To the reader: each result here is what a machine-learned model estimates the named functional would give, not a calculation or measurement. Some random noise has been added.

The bulk-to-interface segregation energy that ML-estimated r²SCAN assigns to the W (bcc)/Si(111) interface with an extra Ru atom between lattice sites (remark: an idealized interface) is -2.1 eV.
Result for the Zn_i defect placed at the Pt3Si (cementite type)-on-Ge(111) interface (remark: an idealized interface), ML-estimated r²SCAN level, interface segregation energy: -3.0 eV.
Entry for an interface holding Zr impurities at 1.0e15 cm⁻² between Cd(0001) and HfC(001) (remark: not checked against measurements): ML-estimated r²SCAN relaxed separation work = 2.37 J/m2.
For the Nb(110)/TiN(110) boundary decorated with H at a coverage of 2/3 ML (remark: not checked against measurements), we find the ML-estimated r²SCAN relaxed separation energy per unit area to be 2.85 J/m2.
The binding energy of the complex for neutral defects (positive if bound) that ML-estimated HSE assigns to the N_Si–Pt_Si complex in zinc-blende Si0.5Ge0.5 (#216, an ordered alloy) is 1.62 eV.
For C replacing Si paired with a F interstitial defect in zinc-blende Si0.5Ge0.5 (ordered alloy), the binding energy E_b (neutral defects, positive = bound) at the ML-estimated HSE level of theory is 0.3 eV.
Within the ML-estimated HSE approximation, the E_b (neutral pair from neutral constituents, isolated defects minus complex) for a complex of an iron-for-germanium substitution and a phosphorus-for-germanium substitution in zinc blende Si0.5Ge0.5 (ordered alloy structure) takes the value 1.4 eV.
For the Ag(111)/Ti-terminated Ti5Si3(10-11) interface after the addition of B impurities at 7.4e14 cm⁻² (remark: this method has passed no lab check, and failed one on pairs that react), ML-estimated r2SCAN+rVV10 gives the relaxed separation energy per unit area as about 1.6 J/m2.
For Zn occupying one Si site at the plane of contact between TaGe2 and Si(001) (remark: an idealized interface), we find the ML-estimated r²SCAN dopant segregation energy (best interface site relative to the semiconductor interior, negative if the interface is preferred) to be about -2.0 eV.
Turning to one B atom in an interstitial position at the interface of LaGa2 (relaxed from COD 8101139) on Ge(001) (remark: an idealized interface), the ML-estimated r²SCAN best-site segregation energy amounts to -2.7 eV.
Method: ML-estimated r2SCAN+rVV10; property: separation energy per unit area (after relaxation, impurity kept on the side that minimizes the energy); structure: the Cu(111)/LiNbO3(11-20) junction incorporating 8.6e14 atoms/cm² of B (remark: this method failed a lab check: a work of adhesion's change between two substrates); value: 1.5 J/m2.
ML-estimated r²SCAN dopant segregation energy for an interstitial Zn atom at the buried interface of Ti3Au (relaxed from COD 1510314)-covered Si(001) (remark: an idealized interface): -1.8 eV.
Within ML-estimated HSE, the E_bind (neutral defects, positive = bound) for a nitrogen–arsenic defect pair (Nᵢ–As_O) in tetragonal tin monoxide comes to about 0.4 eV.
For the segregation energy of an interface between ErSi and Ge(110) containing the Nb_i defect (remark: an idealized interface), ML-estimated r²SCAN yields -2.8 eV.
